Rough figures, taken from calculations and perturbed at random

Within approximate HSE06, a complex of a single S atom replacing O and Zr occupying one Hf site at nearest-neighbour separation in monoclinic HfO2 is found to have a charge-conserving binding energy for S_O(+4) + Zr_Hf(0) → S_O–Zr_Hf(+4) of 0.12 eV.

The F_O-Ge_Al pair in α-Al2O3 was studied in approximate HSE06, where its charge-conserving binding energy for F_O(+1) + Ge_Al(+1) → F_O–Ge_Al(+2) equals -0.69 eV.